Machine-learning estimates for known or invented materials (not simulated directly).

We ran ML-r2SCAN meta-GGA on the (100) surface plane of monoclinic CaCeGeO$_5$ (C2/c) and found that its ionisation energy is 6.39 eV. When the (011) surface plane of orthorhombic SiB$_4$O$_8$ (Pnma) is calculated with ML-r2SCAN meta-GGA, the ionisation energy is 8.29 eV. We ran ML-r2SCAN meta-GGA on the (101) surface plane of triclinic Gd$_2$AsO$_5$ (P-1) and found that its ionisation energy is 5.87 eV. When the (120) surface plane of orthorhombic Cu$_3$CdSbS$_5$ (Pmn2$_1$) is calculated with ML-r²SCAN+rVV10, the ionisation energy is 5.02 eV. When the (100) surface of LaBi3S4O14 (C2/m) is calculated with ML-r2SCAN meta-GGA, the ionisation energy is 6.51 eV. We ran ML-r2SCAN meta-GGA on the (110) surface plane of orthorhombic CdHfN$_2$ (Pna2$_1$) and found that its ionisation energy is 4.22 eV. When the (101) surface plane of triclinic ZnPtAl$_2$O$_6$ (P-1) is calculated with ML-r2SCAN meta-GGA, the ionisation energy is 6.23 eV. We ran ML-r2SCAN meta-GGA on the (310) surface plane of cubic Na$_2$CaF$_4$ (Fd-3m) and found that its ionisation energy is 7.04 eV. When the (021) surface of Li2HfF6 (C2/c) is calculated with ML-r²SCAN+rVV10, the ionisation energy is 9.35 eV. When the (100) surface plane of orthorhombic Na$_2$MnAuO$_2$ (Fmmm) is calculated with ML-r2SCAN meta-GGA, the ionisation energy is 3.02 eV. We ran ML-r2SCAN meta-GGA on the (102) surface of AuCsSe2 (P42/m) and found that its ionisation energy is 4.44 eV. When the (100) surface plane of cubic Ge$_3$As$_4$ (P-43m) is calculated with ML-r²SCAN+rVV10, the ionisation energy is 5.06 eV. When the (100) surface plane of orthorhombic MgRuSb$_2$O$_8$ (Immm) is calculated with ML-r2SCAN meta-GGA, the ionisation energy is 6.58 eV. When the (010) surface plane of monoclinic Be$_2$NbN$_3$ (Cc) is calculated with ML-r2SCAN meta-GGA, the ionisation energy is 5.52 eV. When the (112) surface of Gd7YNb8O32 (C2) is calculated with ML-r2SCAN meta-GGA, the ionisation energy is 6.97 eV. When the (110) surface plane of monoclinic Ba$_3$MgPt$_8$Se$_4$S$_{12}$ (P2$_1$/m) is calculated with ML-r²SCAN+rVV10, the ionisation energy is 4.80 eV. When the (001) surface of Ca2ScAlO5 (Pnma) is calculated with ML-r2SCAN meta-GGA, the ionisation energy is 6.07 eV. When the (302) surface plane of monoclinic Cs$_4$Mg$_3$Cd$_4$Se$_9$ (P2$_1$/c) is calculated with ML-r²SCAN+rVV10, the ionisation energy is 4.53 eV. We ran ML-r2SCAN meta-GGA on the (011) surface of MgMnB14 (Imma) and found that its ionisation energy is 4.55 eV. When the (101) surface plane of orthorhombic LuAl$_2$Cr$_9$S$_6$O$_{12}$ (Pnma) is calculated with ML-r2SCAN meta-GGA, the ionisation energy is 4.78 eV. We ran ML-r²SCAN+rVV10 on the (110) surface plane of orthorhombic CsNiO (Cmcm) and found that its ionisation energy is 1.37 eV. When the (110) surface of BaSrCaH2Se2 (I4mm) is calculated with ML-r2SCAN meta-GGA, the ionisation energy is 4.81 eV. We ran ML-r²SCAN+rVV10 on the (100) surface plane of monoclinic P$_2$SeO$_2$ (P2$_1$/c) and found that its ionisation energy is 5.85 eV. When the (101) surface plane of triclinic GdAu$_3$O$_6$ (P-1) is calculated with ML-r2SCAN meta-GGA, the ionisation energy is 6.45 eV.